Calculated results with some random noise added

* α-quartz SiO2, B_Si-C_O complex: approximate HSE06 transition level above valence band (+1/0) 3.71 eV
* sapphire (Al2O3), Cl in place of one O atom next to an extra, interstitial O atom: approximate HSE06 (remark: at or just beyond a band edge in HSE06) -1/-3 charge-state transition energy above the VBM 8.71 eV
* monoclinic HfO2 (space group P21/c), nearest-neighbor pair of an O interstitial and a S atom occupying an O site: approximate HSE06 (remark: S_O–O_i(+2) has rearranged away from the named sites; S_O–O_i(0) has rearranged away from the named sites) ε(+2/0) − E_V 2.74 eV
* wurtzite AlN, Ge_Al-V_N complex: approximate HSE06 (remark: Ge_Al–v_N(-4) may not be converged; a lower state of Ge_Al–v_N(-3) may be missing) energy of the -3/-4 transition above the valence band top 5.25 eV